Surrogate-model predictions

surrogate HSE06 run on sapphire (Al2O3), germanium dopant on an aluminum site neighboring a chlorine interstitial finished: pair binding energy for (Ge_Al–Cl_i)^2+ from Ge_Al^+ + Cl_i^+ (> 0 is attractive) = -0.24 eV
estimated r2SCAN run on BAs (space group F-43m), Mn_i migration, zinc-blende, 1+ charge state finished: migration barrier = 1.89 eV
ML-predicted HSE06 run on monoclinic ZrO2 (space group P2_1/c), barium dopant on a zirconium site neighboring a hafnium dopant on a zirconium site (remark: shallow levels aren't counted) finished: transition level ε(0/2-) measured down from the CBM = 3.62 eV
ML-estimated HSE06 run on HfZrO4 (space group Pc), Ba on Zr's site next to W on Hf's site, an ordered alloy (remark: shallow levels aren't counted) finished: transition level ε(2-/3-) measured down from the CBM = 0.56 eV
estimated HSE06 run on 4H-SiC (space group P63mc), Ga on Si's site next to interstitial Cu finished: pair binding energy for neutral defects (> 0 is attractive) = 3.3 eV
ML-estimated HSE06 run on quartz (SiO2) (space group P3_221), beryllium interstitial neighboring a potassium interstitial (remark: shallow levels aren't counted) finished: transition level ε(+/-) measured from the VBM = 6.71 eV
ML-HSE06 run on CuAu-type InGaAs2, fluorine dopant on an arsenic site neighboring a sodium interstitial, ordered alloy structure (remark: shallow levels aren't counted) finished: transition level ε(+/-) measured from the VBM = 0.6 eV
ML-HSE06 run on hexagonal La2O3 (space group P-3m1), S on O's site next to interstitial H (remark: shallow levels aren't counted) finished: transition level ε(7+/5+) measured from the VBM = 0.96 eV
surrogate HSE06 run on C-type Y2O3, strontium dopant on an yttrium site neighboring a potassium interstitial finished: pair binding energy for EF = Ev + Eg/2 (> 0 is attractive) = 0.4 eV
ML-HSE06 run on m-HfO2, selenium dopant on an oxygen site neighboring a nickel interstitial finished: pair binding energy for (Se_O–Ni_i)^2+ from Se_O^0 + Ni_i^2+ (> 0 is attractive) = 0.65 eV
ML-predicted r2SCAN run on gallium nitride GaN, Ru_i migration, neutral charge state finished: migration barrier = 1.62 eV
ML-HSE06 run on monoclinic Ga2O3, carbon interstitial neighboring a lithium interstitial finished: pair binding energy for n-type limit, EF = Ec (> 0 is attractive) = 0.44 eV
ML-HSE06 run on zinc-blende ZnS (space group F-43m), Sn on Zn's site next to interstitial Li finished: pair binding energy for (Sn_Zn–Li_i)^+ from Sn_Zn^0 + Li_i^+ (> 0 is attractive) = 0.42 eV
ML-predicted HSE06 run on titanium oxide TiO2 (space group P4_2/mnm), Te_i migration, rutile, 6+ charge state finished: migration barrier = 1.82 eV
ML-estimated HSE06 run on sinoite (Si2N2O), zirconium dopant on a silicon site neighboring a vanadium interstitial finished: pair binding energy for (Zr_Si–vanadium_i)^0 from Zr_Si^0 + vanadium_i^0 (> 0 is attractive) = 1.02 eV
ML-HSE06 run on C (space group Fd-3m), substitutional phosphorus neighboring a manganese interstitial (remark: shallow levels aren't counted) finished: transition level ε(0/-) measured from the VBM = 5.23 eV
ML-estimated HSE06 run on zinc telluride ZnTe, sodium dopant on a zinc site neighboring a zirconium dopant on a zinc site finished: pair binding energy for neutral defects (> 0 is attractive) = 1.6 eV
ML-predicted HSE06 run on InGaZnO4 (space group P2/m), Si on In's site next to a vacancy of In, an ordered alloy finished: pair binding energy for (Si_In–v_In)^+ from Si_In^+ + v_In^0 (> 0 is attractive) = 0.83 eV
ML-HSE06 run on bixbyite In2O3, gallium dopant on an indium site neighboring a selenium dopant on an oxygen site finished: pair binding energy for (Ga_In–Se_O)^0 from Ga_In^0 + Se_O^0 (> 0 is attractive) = 0.51 eV
ML-HSE06 run on gallium antimonide GaSb, nitrogen dopant on an antimony site neighboring a nickel dopant on a gallium site finished: pair binding energy for (N_Sb–Ni_Ga)^- from N_Sb^0 + Ni_Ga^- (> 0 is attractive) = 0.16 eV
ML-predicted r2SCAN run on ZnSe (space group F-43m), Ga migration by the interstitial mechanism, zinc-blende, charge +1 finished: migration barrier = 0.99 eV
surrogate HSE06 run on indium phosphide InP, nitrogen dopant on a phosphorus site neighboring an iron interstitial (remark: shallow levels aren't counted) finished: transition level ε(+/0) measured down from the CBM = 0.41 eV
ML-predicted HSE06 run on aluminum nitride AlN, silicon dopant on an aluminum site neighboring an iron interstitial finished: pair binding energy for EF = Ev + Eg/2 (> 0 is attractive) = -0.5 eV
ML-HSE06 run on cuprite Cu2O, potassium dopant on a copper site neighboring a nitrogen dopant on an oxygen site (remark: shallow levels aren't counted) finished: transition level ε(2+/+) measured from the VBM = 0.1 eV
ML-estimated HSE06 run on cubic Sc2O3 (space group Ia-3), fluorine dopant on an oxygen site neighboring a gallium dopant on a scandium site finished: pair binding energy for (F_O–Ga_Sc)^- from F_O^+ + Ga_Sc^2- (> 0 is attractive) = 1.12 eV
estimated HSE06 run on diamond cubic Si (space group Fd-3m), Bi on Si's site next to Pd on Si's site (remark: shallow levels aren't counted) finished: transition level ε(0/-) measured from the VBM = 0.88 eV
surrogate HSE06 run on wurtzite BeO, calcium dopant on a beryllium site neighboring a sulfur dopant on an oxygen site (remark: shallow levels aren't counted) finished: transition level ε(0/2-) measured from the VBM = 8.66 eV
ML-HSE06 run on magnesium oxide MgO, titanium dopant on a magnesium site neighboring a potassium interstitial finished: pair binding energy for n-type limit, EF = Ec (> 0 is attractive) = 0.47 eV
surrogate HSE06 run on molybdenite (MoS2) (space group P6_3/mmc), chlorine dopant on a sulfur site neighboring a lithium dopant on a molybdenum site (remark: shallow levels aren't counted) finished: transition level ε(-/2-) measured from the VBM = 0.79 eV
surrogate HSE06 run on AlAs (space group F-43m), La migration by the vacancy mechanism, zinc-blende, on Al's site, paired with a vacancy of Al, charge -3 finished: migration barrier = 2.35 eV
ML-HSE06 run on tetragonal SrTiO3, missing strontium atom neighboring a nitrogen interstitial finished: pair binding energy for Fermi level at the host's own trapped hole's level (> 0 is attractive) = 1.74 eV
ML-r2SCAN run on calcium fluoride CaF2 (space group Fm-3m), migration of the Cl_F–v_F pair, fluorite-type, 1+ charge state finished: migration barrier = 1.53 eV